Estimated by a model fitted to DFT

wurtzite AlN in P63mc, nearest-neighbor pair of a Cr interstitial and a vacant N site / ML-estimated HSE06 / binding energy (attraction positive) for v_N(+2) + Cr_i(+2) → v_N–Cr_i(+4) -1.14 eV
monoclinic HfO2, interstitial Li immediately neighbouring Na at a site normally held by Hf / surrogate HSE06 (remark: shallow levels aren't counted) / energy of the +2/+1 transition below the conduction band bottom 5.38 eV
α-quartz SiO2 in P3221, first-neighbour pair formed by Sb on the Si sublattice and the B-on-Si substitution / estimated HSE06 / binding energy (positive if they attract) (B_Si(-1) + Sb_Si(-1) → B_Si–Sb_Si(-2)) -0.25 eV
bixbyite Sc2O3, N on the O site beside a F_O substitution / surrogate HSE06 (remark: shallow levels aren't counted) / transition level for +3/+2 relative to the VBM 1.59 eV
monoclinic ZrO2 in P21/c, Ga_Zr-Cu_i pair / estimated HSE06 (remark: shallow levels aren't counted) / ε(+1/0) − E_V 2.72 eV
cubic ZnSe, Cu_i interstitial beside indium substituting for zinc / estimated HSE06 / association energy for In_Zn(+1) + Cu_i(-1) → In_Zn–Cu_i(0) 0.64 eV
bulk 2H-MoS2, complex of substitutional Cl on the S sublattice and a Li_Mo substitution / estimated HSE06 / binding energy with the Fermi level at the conduction band's bottom 1.52 eV
Hf0.5Zr0.5O2 in hafnia's polar orthorhombic form, with Hf and Zr in alternate (001) planes, Sr on the Hf site paired with Zn replacing a Zr atom / surrogate HSE06 / fixed-charge binding energy (q = -4) -0.33 eV
diamond cubic Si in Fd-3m, extra Li atom between lattice sites immediately neighbouring the Bi_Si substitutional defect / ML-predicted HSE06 (remark: shallow levels aren't counted) / location of ε(+2/+1) above the valence band edge 0.78 eV
θ-Al2O3, As in place of one O atom paired with Be on the Al site / ML-estimated HSE06 / binding energy (attraction positive) for As_O(0) + Be_Al(-1) → As_O–Be_Al(-1) 0.63 eV
rutile SnO2 in P42/mnm, substitutional Y on the Sn site directly beside C occupying one O site / surrogate HSE06 / binding energy associated with C_O(+4) + Y_Sn(-1) → C_O–Y_Sn(+3) 2.21 eV
rock-salt MgO, O monovacancy in the first coordination shell of Y on the Mg sublattice / ML-predicted HSE06 / Fermi-level-dependent binding energy at mid-gap -0.32 eV